tetragonal ScSbN2 (I41/amd) by ML-r²SCAN -> bulk modulus 146 GPa
monoclinic Fe4CoCuSi3Sn (P2/m) by ML-r²SCAN -> bulk modulus 146 GPa
monoclinic K2Ga2Te5 (C2/c) by ML-r²SCAN+rVV10 -> bulk modulus 17.3 GPa
monoclinic Ni2InSeS2 (Cc) by ML-r²SCAN -> bulk modulus 69 GPa
Ni3Sn4 (R-3m) by ML-r²SCAN -> bulk modulus 112 GPa
cubic K3Co(NO2)6 (Fm-3) by ML-r²SCAN+U -> bulk modulus 27.8 GPa
Zn6Fe19B9 (Fm-3m) by ML-r²SCAN -> bulk modulus 171 GPa
Sr2Au6AgSn (R-3m) by ML-r²SCAN -> bulk modulus 73 GPa
BCdO2 (P4mm) by ML-r²SCAN -> bulk modulus 83 GPa
K2MoO3(C2O4)·H2O (P21/c) by ML-r²SCAN+U -> bulk modulus 29.7 GPa
hexagonal Ca3Lu4Hf2Ta2O12 (P-6) by ML-r²SCAN -> bulk modulus 161 GPa
monoclinic Mn2Si(V2O7)2 (C2/c) by ML-r²SCAN+U -> bulk modulus 61 GPa